Mn8 O30 Pb13 (P-1, no. 2) was studied in ML-r2SCAN+U, where its magnetisation equals 0.24 T.
Within ML-r2SCAN+rVV10, Sc3SbSe3 (P63/m) (at 300 K) is found to have a lattice thermal diffusivity of 2.0 mm²/s.
Within ML-r2SCAN+rVV10, I4/mcm CoSn2(110) on Fm-3m YSe(100) is found to have a contact potential of 1.8 eV.
La3Zn2 (R-3c) was studied in ML-r2SCAN meta-GGA, where its colour CIELAB (L*) equals 84.
Al1 Nb1 W2 (Pmc21, no. 26) was studied in ML-r2SCAN meta-GGA, where its reflectance (550 nm) equals 55 %.
Within ML-r2SCAN+rVV10, P4/nmm BaHfN2(001) on R-3m Ca2AsI(10-11) is found to have an interface dipole of -1.4 eV.
Within ML-r2SCAN meta-GGA, BaHfIn2Cu2 (Fmm2) is found to have a unscreened plasma energy of free electrons of 2.7 eV.
an Al2O3(0001) (R-3c)/SrY2O4(001) (Pnma) heterostructure was studied in ML-r2SCAN+rVV10 with HSE06 band edges, where its conduction offset (film less substrate) equals 2.0 eV.
Cd2 Ge2 S1 Se6 Te3 (P63/mmc, no. 194) was studied in ML-r2SCANh, of the electrons alone, at long wavelengths, where its birefringence equals 0.22.
Within ML-r2SCAN and HSE06, Au1 I1 O3 (Pnma, no. 62) is found to have a strongest infrared line's intensity of 850 km/mol.
Er1 Rh4 V3 (R-3m, no. 166) was studied in ML-r2SCAN meta-GGA, where its highest plasma frequency equals 2.8 eV.
Na1 O4 P1 Zn1 (I-4, no. 82) was studied in ML-r2SCAN shifted to the HSE06 gap, where its onset of direct absorption at 10 per μm equals 7.5 eV.